Output of a DFT surrogate for real and hypothetical materials:

ML-HSE06 run on Ba2Sn2MnF10 in C2/m, No. 12 finished: estimated band gap = 4.5 eV
ML-G0W0 with spin-orbit coupling run on LiHg4BiPd2Br16 in P1, No. 1 finished: estimated band gap = 2.7 eV